Estimates, from a fitted model

For each compound: ML-estimated Debye θ [K]; ML-estimated formation enthalpy [eV atom⁻¹]
Ba0.71Sr0.29Pb3 | 129 -0.45
Hf6RuSb2 | 259 -0.63
Ba2ScBrO3 | 297 -3.32
Ti5AgTe3 (P6_3/mcm, No. 193) | 260 -0.63
ErGaZn | 330 -0.59
TaBaSe2 | 200 -1.36
Sr6Fe25S27 (Pm-3m, No. 221) | 307 -0.89
V0.87Co0.2SbRu0.8 | 313 -0.29
CsMnZnGeSb3 | 176 -0.27
ZrAs1.3Sb0.1Se0.5 | 348 -1.11
K3Cu2O4 | 294 -1.24
Ca3Sb4Ir2 | 225 -0.76
Cd2C3 | 328 0.50
BaZnYb2O5 | 365 -3.15
Ir5O15Sr6 | 331 -1.97
La2Re3Si5 | 347 -0.61
MnGaCo (Pnma, No. 62) | 389 -0.27
Cd2Os2Te7 (Fd-3m, No. 227) | 191 -0.22
YCuPO | 382 -2.03
Dy4Sb3 | 218 -1.17
KFeAs | 242 -0.40
K4Zr5S12 | 278 -1.81
CaCu1.86P1.85As0.15 | 336 -0.66
V0.25Ta0.75 | 252 -0.02
Al1.01Pt0.495Ni0.396Pd0.099 (Pm-3m, No. 221) | 343 -0.87
GdAl4Co | 428 -0.50
PdAl5 | 444 -0.37
LaSrZnO4 | 392 -2.91
HfPt0.05Ag1.95 | 232 -0.13
GeK5P3 | 232 -0.53
BaAsPt | 203 -1.08
Rb0.99K0.01W3Cl9 | 154 -1.18